Neural-network predictions for possibly hypothetical materials (not simulated directly)

crystal; symmetry; method; result
Ca2SiO4; P21/c; ML-r2SCAN, quasi-harmonic to first order; r2SCAN-calculated average linear thermal expansivity at T = 300 K 11.5 ×10⁻⁶ K⁻¹
Mn2GeSe4 olivine; -; ML-r2SCAN+rVV10; orientation-averaged linear expansion coefficient α(300 K) 12.3 ×10⁻⁶ K⁻¹
Pb3Sn; No. 221; ML-r2SCAN; orientation-averaged linear expansion coefficient α(300 K) 25.2 ×10⁻⁶ K⁻¹
TcAs; No. 198; ML-r2SCAN, quasi-harmonic to first order; r2SCAN-calculated average linear thermal expansivity at T = 300 K 6.8 ×10⁻⁶ K⁻¹